All values below are estimates from a machine-learned model of what the named method would give, not calculations or measurements. Some random noise has been added.

The ML-HSE06 number for the attachment energy (one extra neutral interstitial joining a neutral cluster, positive if bound) of a vacancy with one Bi on neighbouring lattice sites in diamond cubic Si (Fd-3m) with the Ag interstitial attached is about 3.5 eV.
Applied to the Na_i–Cr_Si pair in zincblende SiGe (an ordered alloy), ML-HSE06 gives the complex binding energy for neutral defects (energy cost of separating the pair) as 1.7 eV.
Using ML-HSE06, we find that the binding energy (positive if they attract) (between neutral defects) for a lithium–lithium defect pair (Li$_{\mathrm{i}}$–Li$_{\mathrm{i}}$) in α-germanium is about 0.65 eV.
When a complex of a Ga substitutional and a Ca substitutional in Ge is treated with ML-HSE06, the binding energy (positive if they attract) (between neutral defects) is 0.6 eV.
For the nickel–silver complex (Ni_i–Ag_i) in diamond-cubic germanium, the pair binding energy (energy released on pairing) for neutral defects at the ML-HSE06 level of theory is 0.5 eV.
Applied to the S3MgV cluster in α-Ge, ML-HSE06 gives the total binding energy (neutral cluster relative to all its separate neutral parts, positive if bound) as 7.7 eV.
